Estimated by a model fitted to DFT

compound & system & theory & binding energy (($\mathrm{P_{Sn}}$–$\mathrm{Y_{Sn}}$)$^{×}$ formed from $\mathrm{P_{Sn}}$′ + $\mathrm{Y_{Sn}}^{•}$, positive means attraction) [eV] \\
\hline
α-tin(II) oxide & P–Y complex ($\mathrm{P_{Sn}}$–$\mathrm{Y_{Sn}}$) & ML-estimated HSE06 & 0.67 \\